Rough figures, taken from calculations and perturbed at random

approximate HSE06 predicts that the Ti-H pair (Ti_Hf–H_i) in monoclinic hafnium(IV) oxide (P21/c, No. 14) has an ε(−2/−3) − Ev of 5.35 eV.
approximate HSE06 gives the Ga-Ge pair (Ga_Al–Ge_Al) in alpha-aluminum(III) oxide (R-3c, No. 167) an ε(+1/−1) − Ev of 5.84 eV.
approximate HSE06 gives the Sb-Sb pair (Sb_Si–Sb_Si) in diamond cubic elemental silicon (Fd-3m, No. 227) an ε(+2/+1) − Ev of 0.53 eV.
approximate HSE06 gives the C-F pair (C_Ga–F_N) in hexagonal gallium mononitride an ε(+2/0) − Ev of 2.62 eV.